Estimated by a model fitted to DFT

* hexagonal La2O3, zirconium-manganese pair (Zr_La–Mn_La): ML-predicted HSE binding energy (Mn_La⁺¹ + Zr_La⁺¹ ⇌ (Mn_La-Zr_La)⁺², energy released on pairing) 0.21 eV
* wurtzite ZnO, chromium-lithium pair (Cr_i–Li_Zn): ML-estimated HSE binding energy (Li_Zn⁻¹ + Cr_i⁺² ⇌ (Li_Zn-Cr_i)⁺¹, energy released on pairing) 1.78 eV
* baddeleyite-type HfO2, beryllium-strontium pair (Be_i–Sr_Hf): estimated HSE binding energy (Sr_Hf⁻² + Be_i⁰ ⇌ (Sr_Hf-Be_i)⁻², energy released on pairing) 0.36 eV
* monoclinic ZrO2, nitrogen-carbon pair (N_i–C_Zr): ML-estimated HSE binding energy (EF at midgap, energy released on pairing) 1.97 eV
* zinc-blende InP [F-43m], vacancy-gallium pair (V_P–Ga_P): ML-estimated HSE binding energy (neutral defects, energy released on pairing) 1.21 eV
* diamond cubic Si [Fd-3m], palladium-gallium pair (Pd_Si–Ga_Si): ML-predicted HSE binding energy (EF at the CBM, energy released on pairing) 0.08 eV
* cubic diamond (C), fluorine-arsenic pair (F_i–As_C): estimated HSE binding energy (EF at midgap, energy released on pairing) 0.89 eV
* cubic ZnTe [F-43m], chlorine-scandium pair (Cl_i–Sc_Zn): estimated HSE binding energy (Sc_Zn⁺¹ + Cl_i⁻¹ ⇌ (Sc_Zn-Cl_i)⁰, energy released on pairing) 0.67 eV
* 4H-SiC, lithium-palladium pair (Li_i–Pd_Si): ML-HSE binding energy (EF at the CBM, energy released on pairing) 1.6 eV
* α-quartz SiO2 [P3221], P on Si's site next to interstitial Cu: surrogate HSE binding energy (P_Si⁺¹ + Cu_i⁺¹ ⇌ (P_Si-Cu_i)⁺², energy released on pairing) -1.29 eV
* 2H-MoS2, fluorine-chromium pair (F_i–Cr_i): ML-HSE binding energy (Cr_i⁺¹ + F_i⁻¹ ⇌ (Cr_i-F_i)⁰, energy released on pairing) 0.58 eV
* alpha-Al2O3 [R-3c], tungsten-nitrogen pair (W_Al–N_O): surrogate HSE binding energy (N_O⁰ + W_Al⁺³ ⇌ (N_O-W_Al)⁺³, energy released on pairing) 0.36 eV
* h-BN [P63/mmc], Si on B's site next to W on B's site: ML-predicted HSE binding energy (Si_B⁻¹ + W_B⁻¹ ⇌ (Si_B-W_B)⁻², energy released on pairing) 0.72 eV
* wurtzite AlN, iron-vacancy pair (Fe_i–V_N): ML-predicted HSE binding energy (V_N⁺² + Fe_i⁺² ⇌ (V_N-Fe_i)⁺⁴, energy released on pairing) -1.21 eV
* rhombohedral LaAlO3, fluorine-antimony pair (F_i–Sb_Al): estimated HSE binding energy (Sb_Al⁺² + F_i⁺¹ ⇌ (Sb_Al-F_i)⁺³, energy released on pairing) -0.22 eV
* monoclinic InGaZnO4 [P2/m], vanadium interstitial defect adjacent to zirconium replacing gallium, an ordered alloy: ML-HSE binding energy (Zr_Ga⁺¹ + vanadium_i⁺² ⇌ (Zr_Ga-vanadium_i)⁺³, energy released on pairing) -0.53 eV
* rutile SnO2, vacancy-chlorine pair (V_O–Cl_O): surrogate HSE binding energy (Cl_O⁺¹ + V_O⁺² ⇌ (Cl_O-V_O)⁺³, energy released on pairing) -0.37 eV
* wurtzite GaN [P63mc], chlorine-iron pair (Cl_i–Fe_Ga): ML-estimated HSE binding energy (Fe_Ga⁰ + Cl_i⁺¹ ⇌ (Fe_Ga-Cl_i)⁺¹, energy released on pairing) 0.38 eV
* anatase TiO2, iron-vacancy pair (Fe_i–V_Ti): surrogate HSE binding energy (V_Ti⁻⁴ + Fe_i⁺³ ⇌ (V_Ti-Fe_i)⁻¹, energy released on pairing) 2.72 eV
* β-Ga2O3, oxygen-carbon pair (O_i–C_O): ML-predicted HSE binding energy (neutral defects, energy released on pairing) 2.03 eV
* monoclinic ordered Hf0.5Zr0.5O2 [Pc], titanium-bromine pair (Ti_Zr–Br_O), an ordered alloy: ML-estimated HSE binding energy (Br_O⁻¹ + Ti_Zr⁻¹ ⇌ (Br_O-Ti_Zr)⁻², energy released on pairing) 0.65 eV